ML estimates for materials that may not exist (not simulated directly):

With ML-r2SCAN+rVV10, we obtain for a rhombohedral MoB2(01-12)/hexagonal AlN(0001)A stack, lattice match 2 (remark: this method failed a lab check) a work of separation of 3.88 J/m².
Calculations on tetragonal Al7GeY2 [No. 115] with ML-r2SCAN yield a plasma frequency of 4.99 eV.
Calculations on Mg0.6Ho0.4O1.2 deposited on 4H-SiC with ML-r2SCAN with hybrid band edges (remark: a learned potential made the glass; this method failed a lab check; 4f levels left out) yield an electron barrier of -0.08 eV.
With ML-r2SCAN+rVV10 with HSE06 band edges, we obtain for hexagonal TaS2(0001) on tetragonal MgF2(100) (remark: this method failed a lab check) an electron barrier of 4.23 eV.
Calculations on single-layer MoSi2N4 supported on Ca2N with ML-r2SCAN+rVV10 yield a unrelaxed work of separation of 0.88 J/m².
Calculations on SnO(001) with a NiAl(110) overlayer with ML-r2SCAN+rVV10 (remark: this method failed a lab check) yield a work of separation of 1.02 J/m².
With an ML model of a dielectric-dependent hybrid+SOC, we obtain for KTa0.5Nb0.5O3/PbZr0.25Sn0.75O3, (001) orientation, at the in-plane lattice constant of PbHf0.75Ti0.25O3 (remark: this method failed a lab check) a hole barrier from the first layer into the second of -0.45 eV.
Calculations on monoclinic Ag3RbSSe3Si [No. 12] with ML-r2SCAN+rVV10 (remark: without LO-TO splitting) yield a top optical phonon of 510 cm-1.
Calculations on monolayer PtTe2 on Nb(110) with ML-r2SCAN+rVV10 with HSE06 band edges (remark: this method failed a lab check) yield an electron barrier of 1.03 eV.
Calculations on amorphous La57Si28Al9Ta6 oxide with an ML model of a learned potential yield a density of 5.26 g/cm³.
Calculations on Cs8Tl4V3S12 [P4/mmm] with ML-r2SCAN+rVV10 yield a mean electron mass of 7.8 m_e.
Calculations on ZrSi(210) with a Cr(110) overlayer with ML-r2SCAN+rVV10 (remark: this method failed a lab check) yield a work of separation of 3.46 J/m².